Estimated by a model fitted to DFT

[ML-estimated r2SCAN+rVV10] Cmcm YGe(010) on Fm-3m Ca(100): work of separation = 1.5 J/m²
[ML-estimated r2SCAN+rVV10] Pm-3m ruthenium aluminide (110) deposited on Pm-3m TmMg(100): work of separation = 3.41 J/m²
[ML-estimated r2SCAN+rVV10] Pm-3n trichromium silicide (100) deposited on Pm-3m ScPt(110): work of separation = 3.32 J/m²
[ML-estimated r2SCAN+rVV10] I4/mmm In(110) on Cmcm NiB(111): work of separation = 1.56 J/m²
[ML-estimated r2SCAN+rVV10] Fm-3m PtSn2(111) deposited on Fm-3m tantalum carbide (100): work of separation = 1.07 J/m²
[ML-estimated r2SCAN+rVV10] I4/mmm Hf3Te2(001) deposited on Fm-3m scandium dodecaboride (111): work of separation = 0.47 J/m²
[ML-estimated r2SCAN+rVV10] P63/mmc Lu(0001) on P-31m PbSb2O6(11-20) (remark: this method failed a lab check: work of separation): work of separation = 5.56 J/m²
[ML-estimated r2SCAN+rVV10] P6/mmm tantalum diboride (10-11) deposited on Cmcm hafnium disilicide (001): work of separation = 2.63 J/m²
[ML-estimated r2SCAN+rVV10] P4/nmm InBi(001) on P63/mmc Ti2AlC(0001): work of separation = 2.61 J/m²
[ML-estimated r2SCAN+rVV10] I4/mcm ditungsten boride (001) deposited on Cmcm LaRh(010): work of separation = 3.44 J/m²
[ML-estimated r2SCAN+rVV10] I41md tantalum phosphide (103) deposited on Im-3m tungsten(110): work of separation = 4.34 J/m²
[ML-estimated r2SCAN+rVV10] R-3m PdCoO2(0001) deposited on P3121 barium zincate (0001) (remark: this method failed a lab check: work of separation): work of separation = 1.27 J/m²
[ML-estimated r2SCAN+rVV10] Pnma nickel monosilicide (001) deposited on I4/mmm titanium hydride (112): work of separation = 2.39 J/m²
[ML-estimated r2SCAN+rVV10] Pnma chrome carbide (100) deposited on Fm-3m erbium arsenide (100): work of separation = 2.57 J/m²
[ML-estimated r2SCAN+rVV10] Fm-3m lead fluoride (110) deposited on P4mm barium titanate (110): work of separation = 0.86 J/m²
[ML-estimated r2SCAN+rVV10] Fm-3m lanthanum(100) deposited on P63mc magnesium telluride (10-10) (remark: this method failed a lab check: work of separation): work of separation = 1.17 J/m²
[ML-estimated r2SCAN+rVV10] Pm-3m TiIr3(111) deposited on R-3m nickel chloride (0001) (remark: this method failed a lab check: work of separation): work of separation = 0.45 J/m²
[ML-estimated r2SCAN+rVV10] Pm-3m ZrIr3(111) on P-3m1 Ta2C(0001): work of separation = 5.91 J/m²
[ML-estimated r2SCAN+rVV10] Im-3m niobium(110) deposited on P4/mmm platinum manganese (110): work of separation = 4.34 J/m²
[ML-estimated r2SCAN+rVV10] P-4m2 HgCdTe2(001) [zincblende (100)] on I-42d MgGeP2(110): work of separation = 0.38 J/m²
[ML-estimated r2SCAN+rVV10] F-43m TmNiSb(110) deposited on F-43m HoNiSb(110): work of separation = 2.86 J/m²
[ML-estimated r2SCAN+rVV10] P63/mmc PdTe(10-10) on Pm-3m ScF3(110) (remark: this method failed a lab check: work of separation): work of separation = 0.33 J/m²
[ML-estimated r2SCAN+rVV10] Cmcm niobium monoboride (010) deposited on I4/mcm pentaniobium trisilicide (110): work of separation = 4.29 J/m²
[ML-estimated r2SCAN+rVV10] Ir(001) on BeAl2O4(101) (olivine structure) (remark: this method failed a lab check: a work of adhesion's change between two substrates): work of separation = 1.59 J/m²
[ML-estimated r2SCAN+rVV10] Pmmn Cu3Al(021) deposited on Fm-3m silver(110): work of separation = 2.67 J/m²
[ML-estimated r2SCAN+rVV10] Fm-3m LaMg3(100) on P-62m Pd2Si(10-10): work of separation = 2.96 J/m²
[ML-estimated r2SCAN+rVV10] R-3m Bi4Se3(0001) deposited on Pm-3n tungsten(100): work of separation = 2.55 J/m²
[ML-estimated r2SCAN+rVV10] Fd-3m germanium(111) deposited on I222 Ag2BaSnS4(100): work of separation = 1.18 J/m²
[ML-estimated r2SCAN+rVV10] Pm-3m HoHg(110) deposited on P21212 Pd7Se4(100): work of separation = 2.97 J/m²
[ML-estimated r2SCAN+rVV10] Pt(001) on Ca-ended CaZrO3(010) (orthorhombic perovskite structure) (remark: this method failed a lab check: a work of adhesion's change between two substrates): work of separation = 1.62 J/m²
[ML-estimated r2SCAN+rVV10] P63/mmc V2GaC(0001) on Pmmn Cu3Ge(001): work of separation = 4.08 J/m²
[ML-estimated r2SCAN+rVV10] P63/mmc AuSn(10-10) deposited on Pca21 Bi2MoO6(110) (remark: this method failed a lab check: work of separation): work of separation = 0.66 J/m²